TiNbVCrGaRu2 (space group Cmmm)
functional: ML-r²SCAN
predicted energy gap: 0.00 eV

InxGa1−xSb (x = 0.4375)/AlAs1−xSbx (x = 0.375) heterojunction grown on GaAs(001)
functional: ML-HSE06 with spin–orbit coupling
remark: this method failed a lab check
CBM of AlAs0.625Sb0.375 relative to In0.4375Ga0.5625Sb: 0.14 eV

ordered Hf0.5Ti0.5O2 (space group No. 88)
functional: ML-r²SCAN
static relative permittivity: 32.2

Mn2SnS4 (space group Cmmm), at 300 K
functional: ML-r²SCAN
lattice thermal conductivity κ_pure of isotopically pure material: 2.92 W m-1 K-1

Si2Au6Ga (space group P42/mnm), neutral Si vacancy, Si-rich
functional: ML-r²SCAN
energy of formation: 0.07 eV

Cmcm YSi(111) on R-3m Sb2Te3(0001)
functional: ML-r2SCAN+rVV10 with HSE06 band edges
remark: this method failed a lab check
n-type Schottky barrier: -0.26 eV

NiCa2Ge3 (space group No. 69)
functional: ML-r²SCAN
bulk modulus: 68 GPa

DyPtZnW2 (space group I4mm)
functional: ML-PBEsol
rigidity modulus: 67 GPa

RhSi (110) covered by Sc (0001)
functional: ML-r2SCAN+rVV10
remark: this method failed a lab check
interfacial cleavage energy: 3.78 J m⁻²

crystalline Ti3WC4 on amorphous HfSiO4
functional: ML-r²SCAN
remark: a learned potential made the glass
unrelaxed work of separation: 0.91 J m⁻²

In2AgCsTe4 (space group No. 4), Ag and Te on each other's sites, charge: 0
functional: ML-r2SCAN+rVV10
site-exchange energy for two neighboring atoms: 2.08 eV

CrYSe (space group No. 187)
functional: ML-r2SCAN+rVV10
rigidity modulus: 45.5 GPa

face-centered cubic Al (100) deposited on tetragonal ZnSiAs2 (110)
functional: ML-r2SCAN+rVV10 with HSE06 band edges
remark: this method failed a lab check
n-type Schottky barrier: 0.92 eV

chalcopyrite SnMgP2
functional: ML-r2SCAN, quasi-harmonic to first order
r2SCAN-calculated average linear thermal expansivity at room temperature: 4.5 ppm/K

Ge6H3FeN2O5 (space group No. 15)
functional: ML-r2SCAN+rVV10
E_f: -0.81 eV/atom

PdTe2–single-layer ZrS2 interface
functional: ML-r2SCAN+rVV10
unrelaxed work of separation W_sep: 0.26 J m⁻²